# Approximate values from a learned model for possibly hypothetical materials (not calculations)

ML-r²SCAN gives Hf6NiSn2 (P-62m) an elastic constant (C13) of 99 GPa. ML-r²SCAN gives SnRhAl4Ge2 (R-3m) an elastic constant (C13) of 53 GPa.